Estimated by a model fitted to DFT

compound & space group & system & method & remark & result \\
\hline
monoclinic HfO2 & P21/c & Ag_Hf-Li_i pair & ML-HSE06 & shallow levels aren't counted & +2/+1 thermodynamic level (from VBM) 0.16 eV \\
HfZrO4 & Pc & Ba on Hf's site next to a vacancy of Hf, an ordered alloy & ML-HSE06 & shallow levels aren't counted & position of the -1/-2 level above the VBM 1.78 eV \\
theta-Al2O3 & C2/m & F_O-In_Al complex & estimated HSE06 & shallow levels aren't counted & +1/-1 level, VBM-referenced 5.37 eV \\
4H-SiC & - & boron replacing a silicon atom paired with platinum replacing a carbon atom & ML-HSE06 & shallow levels aren't counted & 0/-1 ionization level above the VBM 2.1 eV \\